# Neural-network predictions for real and hypothetical materials (not simulated directly)

ML-r²SCAN with HSE06 band edges gives Nb<sub>Zr</sub> in β-ZrMo<sub>2</sub>O<sub>8</sub> (remark: further charges may be stable) an acceptor level (0/−) above E<sub>v</sub> of 4.03 eV.
ML-r²SCAN with HSE06 band edges predicts that Al<sub>Sn</sub> in BiSnSbO<sub>6</sub> (P-31c, No. 163) (remark: further charges may be stable) has an acceptor level (0/−) above E<sub>v</sub> of 0.28 eV.
ML-HSE06 gives Ge vacancy in As2GeS4 (C2/m) (remark: further charges may be stable) an acceptor level (0/−) above E<sub>v</sub> of 0.05 eV.
ML-r²SCAN+rVV10 with HSE06 band edges gives V<sub>Sn</sub> in ordered Mg<sub>2</sub>Sn<sub>0.75</sub>Si<sub>0.25</sub> (Pm-3m, No. 221) (remark: further charges may be stable) an acceptor level (0/−) above E<sub>v</sub> of 0.51 eV.
ML-HSE06 predicts that F<sub>Se</sub> in ScSbSe<sub>3</sub> (P2<sub>1</sub>/m, No. 11) (remark: further charges may be stable) has an acceptor level (0/−) above E<sub>v</sub> of 0.84 eV.
ML-HSE06 gives N<sub>O</sub> in ordered Ba<sub>0.25</sub>Sr<sub>0.75</sub>O (Cmmm, No. 65) (remark: further charges may be stable) an acceptor level (0/−) above E<sub>v</sub> of 2.36 eV.
ML-r²SCAN with HSE06 band edges gives Se vacancy in Zn4TeSe3 (I-42m) (remark: further charges may be stable) an acceptor level (0/−) above E<sub>v</sub> of 1.96 eV.
ML-r²SCAN with HSE06 band edges gives Cu on Ge's site in Ca5Ge2N6 (C2/c) (remark: further charges may be stable) an acceptor level (0/−) above E<sub>v</sub> of 1.52 eV.